# ML estimates (not simulated directly)

| Crystal | Symmetry | System | Method | Remark | Result |
|---|---|---|---|---|---|
| rhombohedral CeRbSe2 | R-3m | (20-25) slab, from the bulk band edges | ML-r2SCAN+rVV10 | - | valence band maximum below the vacuum level 3.18 eV |
| AlPO4(0001) (P3_121) on Te2SO7(110) (Pmn2_1), fit 4 | - | - | ML-r2SCAN+rVV10 with HSE06 band edges | - | valence band lineup (AlPO4 measured from Te2SO7) -0.72 eV |
| Pt3Fe gate electrode on a-ZrO2 | - | - | ML-r2SCAN | a learned potential made the glass | work of separation with slabs frozen at the interface geometry 1.67 J/m² |
| hexagonal BaMnO3 | P-6m2 | - | ML-r2SCAN, quasi-harmonic to first order | - | r²SCAN orientation-averaged coefficient of linear thermal expansion at 300 K 11.0 ×10⁻⁶ K⁻¹ |